Output of a DFT surrogate.

Na2LaSbS4 in Imma; ML-r²SCAN; cohesive energy of the solid: 3.97 eV/atom
orthorhombic Hf2Ni2AlCa intermetallic in Ibam; ML-r²SCAN; cohesive energy of the solid: 4.97 eV/atom
Al6CoZr in Pmc21; ML-r²SCAN; cohesive energy of the solid: 4.34 eV/atom
orthorhombic In5Hf13 intermetallic in Immm; ML-r²SCAN; cohesive energy of the solid: 5.42 eV/atom
orthorhombic WMnP (tungsten manganese phosphide) in Pnma; ML-r2SCAN+rVV10; cohesive energy of the solid: 5.48 eV/atom
hexagonal Ti2V2Ag3 intermetallic in P6/mmm; ML-r²SCAN; cohesive energy of the solid: 3.89 eV/atom
orthorhombic CaIn2Ga intermetallic in Pnma; ML-r2SCAN+rVV10; cohesive energy of the solid: 3.03 eV/atom
trigonal Y3Bi2Se (yttrium bismuth selenide) in P-3m1; ML-r²SCAN; cohesive energy of the solid: 4.64 eV/atom